Within ML-r2SCAN with HSE06 band edges, a RhGa/ZnS(001) Schottky contact (remark: this method failed a lab check) is found to have an electron barrier of 1.45 eV.

Within ML-r2SCAN with HSE06 band edges, a MoIr$_{3}$/β-Ga$_{2}$O$_{3}$(001) Schottky contact (remark: this method failed a lab check) is found to have an electron barrier of 0.85 eV.

ScRe2 on 4H-SiC(000-1) was studied in ML-r2SCAN with HSE06 band edges (remark: this method failed a lab check), where its electron barrier equals 1.07 eV.

an YRh$_{2}$/GaP(001) Schottky contact was studied in ML-r2SCAN with HSE06 band edges (remark: this method failed a lab check), where its electron barrier equals 0.97 eV.

a Nb$_{3}$Ge/InAs(110) Schottky contact was studied in ML-r2SCAN with HSE06 band edges (remark: this method failed a lab check), where its electron barrier equals -0.42 eV.

VSb2 on ZnSe(110) was studied in ML-r2SCAN with HSE06 band edges (remark: this method failed a lab check), where its electron barrier equals 1.15 eV.

a V$_{2}$C/N-terminated diamond(001) Schottky contact was studied in ML-r2SCAN with HSE06 band edges (remark: this method failed a lab check), where its electron barrier equals 3.37 eV.

Within ML-r2SCAN with HSE06 band edges, a Zr$_{3}$In/GaN(0001) Schottky contact (remark: this method failed a lab check) is found to have an electron barrier of 0.91 eV.